Output of a DFT surrogate for possibly hypothetical materials (not first-principles results):

Crystal  Symmetry  System  Functional  Remark  Result
In10Al5La9O36  P1, triclinic  As replacing O (As_O)  an ML model of the study of a defect (r2SCAN, against HSE06's band edges, with one trapped carrier's self-interaction removed)  further charges may be stable  defect's formation energy in mid-gap, under the growth that favours it 3.86 eV
strontium magnesium disilicate  P-421m, tetragonal  antisite Mg on the Sr sublattice (Mg_Sr), under the most favorable growth conditions for the defect  ML-r2SCAN with HSE06 band edges  further charges may be stable  formation energy with Fermi level in mid gap 1.44 eV
MnGdKSe3  Cmcm, orthorhombic  vacant K site (Va_K), under the most favorable growth conditions for the defect  ML-r2SCAN with HSE06 band edges  further charges may be stable  formation energy with Fermi level in mid gap 0.10 eV
antimony oxysulfide  P-1, triclinic  Te replacing Sb (Te_Sb), under the most favorable growth conditions for the defect  ML-r2SCAN+rVV10 with HSE06 band edges  further charges may be stable  formation energy with Fermi level in mid gap 0.58 eV